Neither calculated nor measured, every value below is a machine-learned model's estimate of what the named method would find. Some random noise has been added.

Based on ML-predicted DFT-r2SCAN, the segregation energy per atom (most stable interface position minus a position inside the semiconductor) for an interface between ScSi and Si(111) containing interstitial palladium (remark: an idealized interface) is estimated at -1.3 eV.
In this work, the dopant segregation energy (positive if the dopant prefers the semiconductor interior to every interface site) for the amorphous Lu0.8Nb0.2O1.7/Ge(001) interface with nitrogen at a site normally held by Ge (remark: an idealized interface; a learned potential made the glass) at the ML-predicted DFT-r2SCAN level is -1.01 eV.
Applied to an extra titanium atom between lattice sites at the Mo (bcc)/Si(111) interface (remark: an idealized interface), ML-predicted DFT-r2SCAN gives the segregation energy (energy change on moving the dopant from inside the semiconductor to its most stable interface site) as -1.8 eV.
Checked the ML-predicted DFT-r2SCAN best-site segregation energy (interface minus semiconductor interior) for an extra sulfur atom between lattice sites at the interface that Si(001) forms with TaIr3 (remark: an idealized interface) and got -1.0 eV.
In the case of the Sb_Si substitutional defect at the Y2Au/Si(110) interface (remark: an idealized interface), the best-site segregation energy (interface minus semiconductor interior) from ML-predicted DFT-r2SCAN is -1.8 eV.
ML-predicted DFT-r2SCAN puts the dopant segregation energy for an interstitial tantalum atom at the interface that Si(001) forms with amorphous HfTiO4 (remark: an idealized interface; a learned potential made the glass) at -0.6 eV.
ML-predicted DFT-r2SCAN predicts the segregation energy (negative when the best interface site is more stable than a site inside the semiconductor) for one nitrogen atom in an interstitial position located at the Ge(001)/amorphous Ti0.8Zr0.2O2 boundary (remark: an idealized interface; a learned potential made the glass) to be about -2.7 eV.
